Estimates, from a fitted model

# ML-estimated volume modulus [GPa]; ML-estimated Debye temperature [kelvin]
S₀.₁₈Si₀.₈₂ is 63 474
RbInTe2 is 17 141
Co19Pb12 is 100 223
Ba₂Sn intermetallic (R3̄m, #166) is 22 143
PrMn₄ intermetallic is 74 280
Ge₀.₉₉₇₅Al₀.₀₀₂₅ is 72 357
FeRh₂ intermetallic (Cmce, #64) is 220 403